Estimated by a model fitted to DFT

crystal	functional	remark	work of separation W_sep [J m⁻²]
tetragonal zirconia(001) with a cubic lanthanum dihydride (111) overlayer	ML-estimated r2SCAN+rVV10	this method failed a lab check: work of separation	1.58
orthorhombic tantalum(V) nitride (110) with a hexagonal molybdenum disulfide (0001) overlayer	ML-estimated r2SCAN+rVV10	-	0.37